Approximate values from a learned model for known or invented materials:

ML-HSE06 + spin-orbit coupling run on InAs1−xSbx (x = 0.25)/AlSb heterojunction, pseudomorphic on AlP0.0625Sb0.9375(001) (remark: this method failed a lab check) finished: barrier height for holes going from the first layer to the second layer = 0.08 eV
ML-HSE06 + spin-orbit coupling run on InxAl1−xP (x = 0.625)/GaAs heterojunction, pseudomorphic on GaP(110) (remark: this method failed a lab check) finished: barrier height for holes going from the first layer to the second layer = -0.59 eV
ML-HSE06 + spin-orbit coupling run on InxGa1−xSb (x = 0.3125)/MgS1−xSex (x = 0.8125) heterojunction, pseudomorphic on In0.625Ga0.375Sb(001) (remark: this method failed a lab check) finished: barrier height for holes going from the first layer to the second layer = 2.10 eV
ML-HSE06 + spin-orbit coupling run on MgSe/InxGa1−xAs (x = 0.5) heterojunction, pseudomorphic on In0.875Al0.125P(001) (remark: this method failed a lab check) finished: barrier height for holes going from the first layer to the second layer = -1.82 eV